formula & symmetry & method & remark & result \\
\hline
amorphous silicon-oxygen (92 at.% Si and 8 at.% O, density 2.122 g/cm³) & - & ML-r2SCAN+rVV10 & a learned potential made the glass & elastic modulus (E) 101 GPa \\
PdBi$_{4}$Ni$_{3}$Y$_{4}$ & No. 4 & ML-HSE & - & predicted bandgap energy 0.1 eV \\
(111) NbSr$_{2}$N$_{3}$ surface & No. 12 & ML-r2SCAN+rVV10 & - & E$_{vac}$ − E$_{VBM}$ 2.5 eV \\
Mg26O25 & P4/mmm & ML-r²SCAN & - & predicted bandgap energy 0.0 eV \\
interface between amorphous Nb$_{0.7}$Ge$_{0.3}$O$_{2.35}$ and GaN & - & ML-r2SCAN with hybrid band edges & a learned potential made the glass; this method failed a lab check & electron tunneling barrier 1.0 eV \\
Au$_{5}$Ti$_{3}$Sr & No. 3 & ML-r²SCAN & - & shear modulus of elasticity 35 GPa \\
Ca2VO4 & Pbam & ML-r2SCAN+U & - & electron effective mass 6 m_e \\
(01$\bar{1}$5) CoTi$_{4}$B$_{3}$ surface & No. 166 & ML-r²SCAN & - & specific surface energy 2.6 J/m² \\